Compound & Space group & Method & Spin-splitting strength α in the conduction band [eV Å] \\
\hline
Fr$_2$YTl$_{11}$Cl$_{10}$ & #143 & ML-r²SCAN+SOC & 0.4468 \\